ML estimates for possibly hypothetical materials

We ran ML-r2SCAN on trigonal GaNbMo$_{2}$C$_{2}$N$_{2}$ (#156) and found that its intrinsic resistivity at 300 K is 54 μΩ·cm. We ran ML-r2SCAN on rhombohedral FeRu$_{3}$Si$_{4}$ (#166) and found that its intrinsic resistivity at 300 K is 5.2 μΩ·cm. When tetragonal MnFe$_{3}$S$_{4}$ (#111) is calculated with ML-r2SCAN, the intrinsic resistivity at 300 K is 78 μΩ·cm. We ran ML-r2SCAN on Sc2Pd2Zn15 (R-3m) and found that its intrinsic resistivity at 300 K is 28.4 μΩ·cm. We ran ML-PBEsol+SOC on tetragonal Mg$_{3}$NiSb (#129) and found that its intrinsic resistivity at 300 K is 25.1 μΩ·cm. When tetragonal Ba$_{6}$In$_{4}$Ga$_{25}$Au$_{15}$ (#79) is calculated with ML-r2SCAN, the intrinsic resistivity at 300 K is 58 μΩ·cm. We ran ML-r2SCAN on tetragonal Ba$_{4}$PdCu (#129) and found that its intrinsic resistivity at 300 K is 46.4 μΩ·cm. When orthorhombic BaMgSn$_{2}$ (#62) is calculated with ML-r2SCAN, the intrinsic resistivity at 300 K is 81 μΩ·cm. We ran ML-r2SCAN on tetragonal Na$_{3}$Cu$_{3}$Si$_{14}$ (#140) and found that its intrinsic resistivity at 300 K is 49 μΩ·cm. When Ti3RhPtIn3 (P-6) is calculated with ML-r2SCAN, the intrinsic resistivity at 300 K is 53 μΩ·cm. We ran ML-PBEsol on monoclinic La$_{3}$Ti$_{4}$N$_{7}$ (#12) and found that its intrinsic resistivity at 300 K is 78 μΩ·cm. When orthorhombic MgRhBi (#63) is calculated with ML-r2SCAN, the intrinsic resistivity at 300 K is 35.3 μΩ·cm. When NiTe2 (P-3m1) is calculated with ML-r2SCAN, the intrinsic resistivity at 300 K is 22.8 μΩ·cm. When LaNi5Sn (P63/mmc) is calculated with ML-r2SCAN, the intrinsic resistivity at 300 K is 36.7 μΩ·cm. When tetragonal CaTi$_{6}$NiO$_{2}$ (#139) is calculated with ML-r2SCAN, the intrinsic resistivity at 300 K is 63 μΩ·cm. We ran ML-r2SCAN on monoclinic Y$_{6}$Fe$_{6}$AuSe$_{2}$S$_{5}$ (#8) and found that its intrinsic resistivity at 300 K is 123 μΩ·cm.